Machine-learning estimates:

When non-crystalline Ga₀.₆₂Y₀.₃₈O₁.₅ is calculated with ML-DFT-r2SCAN (remark: a learned potential made the glass), the estimated bandgap energy with band tails included is 3.6 eV.
We ran ML-DFT-HSE06 on non-crystalline As₀.₃₄Si₀.₂₉Se₀.₂₉Te₀.₀₈ (remark: a learned potential made the glass) and found that its estimated band gap excluding tail states is 2.1 eV.
When non-crystalline Se₀.₇₅Ge₀.₁₆Al₀.₀₉ is calculated with ML-DFT-HSE06 (remark: a learned potential made the glass), the estimated band gap excluding tail states is 2.3 eV.
When amorphous Y64Sb33Al3 oxide is calculated with ML-DFT-HSE06 (remark: a learned potential made the glass), the estimated bandgap energy with band tails included is 4.4 eV.
When non-crystalline Se₀.₅₃Si₀.₃₂Ga₀.₁₅ is calculated with ML-DFT-HSE06 (remark: a learned potential made the glass), the estimated band gap excluding tail states is 2.4 eV.
When non-crystalline Te₀.₆₆Si₀.₁₇Sb₀.₁₂Ga₀.₀₅ is calculated with ML-DFT-HSE06 (remark: a learned potential made the glass), the estimated band gap excluding tail states is 1.5 eV.
When non-crystalline Sc₀.₆₂Al₀.₃₃Si₀.₀₅O₁.₅₂ is calculated with ML-DFT-r2SCAN (remark: a learned potential made the glass), the estimated bandgap energy with band tails included is 4.1 eV.
We ran ML-DFT-HSE06 on amorphous Si12S7Te81 (remark: a learned potential made the glass) and found that its estimated band gap excluding tail states is 1.4 eV.
We ran ML-DFT-HSE06 on non-crystalline Al₀.₇₃Si₀.₂₂Ti₀.₀₅O₁.₆₄ (remark: a learned potential made the glass) and found that its estimated bandgap energy with band tails included is 4.6 eV.
We ran ML-DFT-HSE06 on non-crystalline Si₀.₆₂Sr₀.₃₃Al₀.₀₅O₁.₆₅ (remark: a learned potential made the glass) and found that its estimated bandgap energy with band tails included is 5.4 eV.
When amorphous Si49Y39Ti12 oxynitride with 30% N is calculated with ML-DFT-r2SCAN (remark: a learned potential made the glass), the estimated bandgap energy with band tails included is 2.5 eV.
We ran ML-DFT-r2SCAN on amorphous Si74Ta26 oxynitride with 38% N (remark: a learned potential made the glass) and found that its estimated bandgap energy with band tails included is 2.3 eV.
We ran ML-r2SCAN+D3 on non-crystalline Se₀.₇Te₀.₂₄Ge₀.₀₆ (remark: a learned potential made the glass) and found that its estimated band gap excluding tail states is 1.3 eV.
We ran ML-DFT-HSE06 on non-crystalline Si₀.₅₉Y₀.₃₁Ta₀.₁O₁.₉ (remark: a learned potential made the glass) and found that its estimated bandgap energy with band tails included is 5.5 eV.
We ran ML-r2SCAN+D3 on non-crystalline Te₀.₃₈Ge₀.₃₃Se₀.₂Sb₀.₀₉ (remark: a learned potential made the glass) and found that its estimated band gap excluding tail states is 1.1 eV.
We ran ML-DFT-HSE06 on non-crystalline silicon aluminum titanium oxynitride (Al/(Si+Al+Ti) = 0.27, Ti/(Si+Al+Ti) = 0.11, N/(N+O) = 0.3) (remark: a learned potential made the glass) and found that its estimated bandgap energy with band tails included is 3.3 eV.